# A fitted model's guesses for real and hypothetical materials

ML-HSE06 + spin-orbit coupling predicts that Al0.625Ga0.375As0.0625Sb0.9375/In0.1875Al0.8125Sb on GaSb(110) (remark: this method failed a lab check) has a conduction band step from Al₀.₆₂₅Ga₀.₃₇₅As₀.₀₆₂₅Sb₀.₉₃₇₅ to In₀.₁₈₇₅Al₀.₈₁₂₅Sb of -0.03 eV.
ML-HSE06 + spin-orbit coupling gives the In₀.₃₇₅Ga₀.₆₂₅As₀.₄₃₇₅Sb₀.₅₆₂₅/In₀.₈₁₂₅Ga₀.₁₈₇₅As₀.₄₃₇₅Sb₀.₅₆₂₅ heterojunction on a (001) InAs₀.₆₂₅Sb₀.₃₇₅ substrate (remark: this method failed a lab check) a conduction band step from In₀.₃₇₅Ga₀.₆₂₅As₀.₄₃₇₅Sb₀.₅₆₂₅ to In₀.₈₁₂₅Ga₀.₁₈₇₅As₀.₄₃₇₅Sb₀.₅₆₂₅ of -0.03 eV.
ML-HSE06 + spin-orbit coupling gives the Zn₀.₂₅Mg₀.₇₅Se₀.₇₅Te₀.₂₅/AlSb heterojunction on a (110) GaSb substrate (remark: this method failed a lab check) a conduction band step from Zn₀.₂₅Mg₀.₇₅Se₀.₇₅Te₀.₂₅ to AlSb of 0.53 eV.
ML-HSE06 + spin-orbit coupling predicts that Zn0.875Cd0.125Se/Zn0.5625Cd0.1875Mg0.25S0.3125Se0.6875 on InP(001) (remark: this method failed a lab check) has a conduction band step from Zn₀.₈₇₅Cd₀.₁₂₅Se to Zn₀.₅₆₂₅Cd₀.₁₈₇₅Mg₀.₂₅S₀.₃₁₂₅Se₀.₆₈₇₅ of 0.09 eV.
ML-HSE06 + spin-orbit coupling gives the Ga₀.₅In₀.₅As/AlSb₀.₃₇₅As₀.₆₂₅ heterojunction on a (001) InAs₀.₂₅P₀.₇₅ substrate (remark: this method failed a lab check) a conduction band step from In₀.₅Ga₀.₅As to AlAs₀.₆₂₅Sb₀.₃₇₅ of 0.81 eV.
ML-HSE06 + spin-orbit coupling predicts that Ge/AlAs0.0625P0.75Sb0.1875 on Zn0.3125Mg0.6875S(001) (remark: this method failed a lab check) has a conduction band step from Ge to AlAs₀.₀₆₂₅P₀.₇₅Sb₀.₁₈₇₅ of -0.36 eV.
ML-HSE06 + spin-orbit coupling gives the Al₀.₇₅In₀.₂₅P/Al₀.₁₂₅Ga₀.₈₇₅As₀.₈₁₂₅P₀.₁₈₇₅ heterojunction on a (001) In₀.₈₇₅Al₀.₁₂₅P substrate (remark: this method failed a lab check) a conduction band step from In₀.₂₅Al₀.₇₅P to Al₀.₁₂₅Ga₀.₈₇₅As₀.₈₁₂₅P₀.₁₈₇₅ of 0.03 eV.
ML-HSE06 + spin-orbit coupling gives the Al₀.₀₆₂₅Ga₀.₉₃₇₅As₀.₄₃₇₅P₀.₅₆₂₅/Al₀.₁₂₅In₀.₈₇₅As heterojunction on a (001) AlP substrate (remark: this method failed a lab check) a conduction band step from Al₀.₀₆₂₅Ga₀.₉₃₇₅As₀.₄₃₇₅P₀.₅₆₂₅ to In₀.₈₇₅Al₀.₁₂₅As of -0.80 eV.
ML-HSE06 + spin-orbit coupling gives the Ge₀.₀₆₂₅Si₀.₉₃₇₅/Ge₀.₁₈₇₅Si₀.₈₁₂₅ heterojunction on a (001) Si₀.₃₇₅Ge₀.₆₂₅ substrate (remark: this method failed a lab check) a conduction band step from Si₀.₉₃₇₅Ge₀.₀₆₂₅ to Si₀.₈₁₂₅Ge₀.₁₈₇₅ of 0.11 eV.
ML-HSE06 + spin-orbit coupling gives In0.375Al0.4375Ga0.1875As/CdS on InP(001) (remark: this method failed a lab check) a conduction band step from In₀.₃₇₅Al₀.₄₃₇₅Ga₀.₁₈₇₅As to CdS of -0.44 eV.
ML-HSE06 + spin-orbit coupling gives the Al₀.₁₂₅In₀.₈₇₅As/GaP heterojunction on a (001) InP substrate (remark: this method failed a lab check) a conduction band step from In₀.₈₇₅Al₀.₁₂₅As to GaP of 0.32 eV.
ML-HSE06 + spin-orbit coupling gives the In₀.₃₇₅Ga₀.₆₂₅As₀.₁₂₅Sb₀.₈₇₅/In₀.₆₈₇₅Al₀.₃₁₂₅As₀.₁₈₇₅P₀.₈₁₂₅ heterojunction on a (110) GaSb substrate (remark: this method failed a lab check) a conduction band step from In₀.₃₇₅Ga₀.₆₂₅As₀.₁₂₅Sb₀.₈₇₅ to In₀.₆₈₇₅Al₀.₃₁₂₅As₀.₁₈₇₅P₀.₈₁₂₅ of -0.24 eV.